{"compound": "Ba2ZrO4(001) grown on AlP(100)", "method": "ML-r²SCAN+rVV10 with HSE06 band edges", "CBM of Ba2ZrO4 relative to AlP [eV]": 0.00}
{"compound": "La5Mg2In", "space_group": "I4/mmm", "method": "ML-r2SCAN meta-GGA", "energy of the lowest plasmon mode [eV]": 10.5}